Ca₂NI (P622) by ML-r²SCAN and r²SCAN+rVV10 => electronic polarisability 12.6 Å³ per formula unit
CaLiBiF₆ (P4₂nm) by ML-HSE => electronic polarisability 9.7 Å³ per formula unit
Mg₂Li₂ZnO₂Se₂ (I4/mmm) by ML-r²SCAN and PBEsol+U => electronic polarisability 16.5 Å³ per formula unit
CsYCoS₃ (Cmcm) by ML-r²SCAN => electronic polarisability 21.8 Å³ per formula unit
palladium disulfide (PdS₂) (R3̄m) by ML-HSE => electronic polarisability 11.3 Å³ per formula unit
AgZn₂GaTe₄ (C2/c) by ML-HSE => electronic polarisability 41.5 Å³ per formula unit
Cs₂MnO₂ (Ibam) by ML-HSE => electronic polarisability 12.9 Å³ per formula unit
Zr2PdO6 (C2/c) by ML-r²SCAN => electronic polarisability 15.9 Å³ per formula unit
ZnGa₂GeN₄ (I4̄2m) by ML-r²SCAN => electronic polarisability 13.4 Å³ per formula unit
CaMg₂F₆ (P2₁/c) by ML-HSE => electronic polarisability 6.39 Å³ per formula unit
BaCd(CO3)2 (C2/c) by ML-r²SCAN => electronic polarisability 12.4 Å³ per formula unit
NiHgS₂ (R3m) by ML-r²SCAN => electronic polarisability 14.2 Å³ per formula unit
Ba₄Zr₁₁O₂₆ (P1) by ML-r²SCAN => electronic polarisability 66.4 Å³ per formula unit
ScInHfS₅ (P1̄) by ML-r²SCAN => electronic polarisability 30.0 Å³ per formula unit
tantalum pentoxide (Ta₂O₅) (C2/m) by ML-r²SCAN => electronic polarisability 13.0 Å³ per formula unit
Fr₂Rb₂NaGa₆AgF₂₄ (C2/c) by ML-HSE => electronic polarisability 30.8 Å³ per formula unit